# Estimates from a network trained on simulations for known or invented materials (not calculations)

When PdSnTe$_{3}$ (space group P$\bar{1}$) is calculated with ML-r2SCAN+rVV10, the resistivity times mean free path along best axis is 54.3 ×10⁻¹⁶ Ω m².

We ran ML-r2SCAN meta-GGA on Bi$_{2}$Mg$_{2}$Yb (space group P$\bar{3}$m1) and found that its magnetic moment is 0.002 μB/atom.